# Values estimated by a neural network for materials that may not exist (not simulated directly)

Fm-3m Co(110) on F-43m ZnTe(110) by ML-r²SCAN+rVV10 => minimum interfacial distance 2.5 angstrom
F-43m InSb(110) on Fd-3m ZnGa2O4(110) by ML-r²SCAN+rVV10 with HSE06 band edges => ΔEc (film relative to the substrate) -1.0 eV
V5Ru3 (Cmmm) by ML-r2SCAN meta-GGA => solar absorptance of an opaque sample 35 %
BaP₂O₆ (#15) by ML-r²SCAN shifted to the HSE06 gap => double refraction for 589 nm light 0.03
Pm2Ni3FeGe4 (P-4m2), neutral Ni vacancy, Ni-rich by ML-r2SCAN meta-GGA => E_f (unrelaxed) 1.2 eV
SrAuAgGa₂ (#119) by ML-r2SCAN meta-GGA => (ρλ)_max (worst transport axis) 14 ×10⁻¹⁶ Ω m²
CaAlBiSF₇ (#15) by ML-HSEsol => mean atomic volume 15 Å^3/atom
amorphous Ga59In41 oxide by ML-r²SCAN+rVV10 (remark: a learned potential made the glass) => bond length averaged over all bonds 2.01 angstrom
Ca2OS (P3m1) by ML-r²SCAN+rVV10 => vibrational Helmholtz energy A_vib at 50 K 45 meV/atom
PdMgZn₆ (#123) by ML-r2SCAN meta-GGA => total density of states (TDOS) at EF 0.25 per eV per atom
LaPt4GaAl2 (R-3m) by ML-r2SCAN meta-GGA => smallest principal value of unscreened ħω_p 3.0 eV
Sr2FePO6 (Fm-3m) by ML-r²SCAN+U => net spin moment 0.00 Bohr magnetons per atom